Machine-learning estimates, not calculations

With surrogate r2SCAN+rVV10, we obtain for RuAl(110) (Pm-3m) grown on GeTe(110) (Fm-3m) (remark: this method failed a lab check: work of separation) a separation work of 2.81 J/m^2.